Estimates from a network trained on simulations for known or invented materials (not calculations)

| Formula | Theory | Remark | Young's modulus (Y) [GPa] |
|---|---|---|---|
| amorphous (SiO2)0.79(GeO2)0.17(CaO)0.04 | ML-r2SCAN+rVV10 | a learned potential made the glass | 63 |
| amorphous In24Te76 (at.%) | ML-r2SCAN+rVV10 | a learned potential made the glass | 22.5 |
| amorphous Co69Zr11Si20 (at.%) | ML-r2SCAN | a learned potential made the glass; the modulus is about 15% above a fully relaxed glass's | 163 |
| amorphous Hf70Zr16N14 oxide | ML-r2SCAN+rVV10 | a learned potential made the glass | 143 |